formula; symmetry; case; theory; ionization energy [eV]
La2Cs2Ge3O10; I4/mmm; (001) slab; ML-r2SCAN+U; 3.42
ThCsSe3; P-1; (02-1) slab; ML-r2SCAN+rVV10; 4.57
Sr5Bi2O2; P4/mmm; (211) surface; ML-r²SCAN; 2.66
CaCsI3; P63/mmc; (10-10) slab; ML-r2SCAN+rVV10; 5.82
Cd2CaP6O18; R-3m; (11-23) slab; ML-r2SCAN+rVV10; 7.51
CrAlNiO4; P4122; (001) slab; ML-r2SCAN+U; 5.35
GaMg2SbTe6; R-3; (01-15) slab; ML-r²SCAN; 5.27
ScAl2AsTe3; P3m1; (0001) surface; ML-r²SCAN; 4.94